A fitted model's guesses for real and hypothetical materials:

When La₇YPo₄O₈ (R3, No. 146) is calculated with ML-DFT (r2SCAN), the electron band mass is 1.33 mₑ.

We ran ML-r2SCAN+U on the Ga–Sr exchange defect in SrGa₂O₄ (Pmmn, No. 59) (charge: 0) and found that its antisite pair formation energy (nearby sites) is 3.99 eV.

When Ge₁₁Sb₂₁Te₆₈ glass is calculated with ML-r2SCAN with HSE06's shift (remark: a learned potential made the glass; this method failed a lab check), the estimated E_g (Tauc) is 0.55 eV.

When NaY₂AgS₄ (Imma, No. 74) is calculated with ML-r2SCAN+rVV10, the elastic shear modulus is 31.8 GPa.

When a S_P center in PtSi₃P₂ (P1, No. 1) is calculated with ML-DD-RSH-CAM (remark: further charges may be stable), the donor level (0/+) above E_v is 0.90 eV.

When a (010) slab of Ba₂PdP₃ (Pmmn, No. 59) is calculated with ML-r2SCAN+rVV10, the specific surface energy is 0.78 J/m2.

When TiTa₂O₆(O₂) (P321, No. 150) is calculated with ML-DFT (r2SCAN), the electron band mass is 2.05 mₑ.

We ran ML-r2SCAN+D3 on amorphous Sb43Ga5Te29Si23 (remark: a learned potential made the glass) and found that its estimated bandgap without tail states is 1.05 eV.